Neural-network predictions (not simulated directly):

C15H10MnO7 in C2/c was studied in ML-HSE06, on the structure from r2SCAN+rVV10, where its optical dielectric constant ε∞ calculated with HSE06 equals 2.97.
Within ML-r2SCAN with HSE06's shift, glassy Si0.47Zr0.33Ca0.2O1.8 (remark: a learned potential made the glass; this method failed a lab check) is found to have an estimated Tauc band gap of 5.72 eV.